Estimated by a model fitted to DFT

| Crystal | Symmetry | Case | Functional | Result |
|---|---|---|---|---|
| wurtzite ZnO | P63mc | Hf on Zn's site next to interstitial C | ML-estimated HSE | binding energy of the complex for Hf(Zn)²⁺ + C(i)⁰ ⇌ (Hf(Zn)–C(i))²⁺ (positive = bound) 0.33 eV |
| monoclinic ZrO2 | P21/c | Ba on Zr's site next to Ta on Zr's site | ML-HSE | binding energy of the complex for neutral defects (positive = bound) 3.25 eV |
| monoclinic gallium oxide | - | Mo at the Ga position adjacent to a missing Ga atom (Mo(Ga)–V(Ga)) | estimated HSE | binding energy of the complex for neutral defects (positive = bound) 4.72 eV |
| alpha-alumina | R-3c, rhombohedral | Si at the Al position adjacent to an interstitial K atom (Si(Al)–K(i)) | ML-estimated HSE | binding energy of the complex for Fermi level at the valence band maximum (positive = bound) -0.29 eV |
| 4H-silicon carbide | - | Bi at the Si position adjacent to an interstitial O atom (Bi(Si)–O(i)) | ML-predicted HSE | binding energy of the complex for Fermi level at the conduction band minimum (positive = bound) -0.1 eV |
| diamond cubic Si | Fd-3m | Ga on Si's site next to Pd on Si's site | ML-HSE | binding energy of the complex for Fermi level at the conduction band minimum (positive = bound) 0.08 eV |
| rutile germanium dioxide | - | missing O atom adjacent to an interstitial Be atom (V(O)–Be(i)) | surrogate HSE | binding energy of the complex for neutral defects (positive = bound) 1.34 eV |
| α-SnO | P4/nmm | Ti on Sn's site next to a vacancy of Sn | surrogate HSE | binding energy of the complex for neutral defects (positive = bound) 0.21 eV |
| zinc-blende gallium phosphide | - | As at the Ga position adjacent to O at the P position (As(Ga)–O(P)) | ML-predicted HSE | binding energy of the complex for neutral defects (positive = bound) 1.52 eV |
| ordered Hf0.5Zr0.5O2 | Pc, monoclinic | In at the Hf position adjacent to a missing Zr atom (In(Hf)–V(Zr)), ordered arrangement of the alloy atoms | ML-estimated HSE | binding energy of the complex for In(Hf)⁻ + V(Zr)²⁻ ⇌ (In(Hf)–V(Zr))³⁻ (positive = bound) 0.08 eV |
| wurtzite GaN | P63mc | Y on Ga's site next to interstitial vanadium (V, which isn't a vacancy) | ML-predicted HSE | binding energy of the complex for neutral defects (positive = bound) 0.39 eV |
| hafnon (hafnium silicate) | - | N at the O position adjacent to Zn at the Hf position (N(O)–Zn(Hf)) | ML-predicted HSE | binding energy of the complex for N(O)⁻ + Zn(Hf)²⁻ ⇌ (N(O)–Zn(Hf))³⁻ (positive = bound) -0.85 eV |
| CuAu-I ordered In0.5Ga0.5As | P-4m2, tetragonal | Se at the As position adjacent to Ti at the Ga position (Se(As)–Ti(Ga)), ordered arrangement of the alloy atoms | estimated HSE | binding energy of the complex for Se(As)⁺ + Ti(Ga)⁺ + 2 e⁻ ⇌ (Se(As)–Ti(Ga))⁰ (positive = bound) -0.25 eV |
| cubic gallium arsenide | - | Li at the Ga position adjacent to Li at the Ga position (Li(Ga)–Li(Ga)) | ML-predicted HSE | binding energy of the complex for Fermi level at the conduction band minimum (positive = bound) -1.3 eV |
| diamond-cubic Ge | Fd-3m | Li on Ge's site next to interstitial Cl | surrogate HSE | binding energy of the complex for Li(Ge)⁻ + Cl(i)⁺ ⇌ (Li(Ge)–Cl(i))⁰ (positive = bound) 1.72 eV |
| ZB indium phosphide | - | Cd at the In position adjacent to an interstitial Cr atom (Cd(In)–Cr(i)) | estimated HSE | binding energy of the complex for Cd(In)⁻ + Cr(i)⁺ ⇌ (Cd(In)–Cr(i))⁰ (positive = bound) 0.55 eV |